Machine-learning estimates, not calculations

Q: What does ML-estimated hybrid DFT (HSE06) give for C at the As position complexed with Si at the Al position in AlAs?
A: The pairing energy for neutral defects (positive if bound) is 2.61 eV.

Q: What does ML-predicted hybrid DFT (HSE06) give for As at the O position complexed with C at the Be position in bromellite (BeO)?
A: The pairing energy for As_O (q = +2) + C_Be (q = +2) -> (As_O–C_Be) (q = +4) (positive if bound) is -0.5 eV.